Mn9Te12Se4S2 (P2_1/m) by ML-r2SCAN+rVV10, quasi-harmonic to first order → r²SCAN orientation-averaged coefficient of linear thermal expansion at 300 K 15.2 ×10⁻⁶ K⁻¹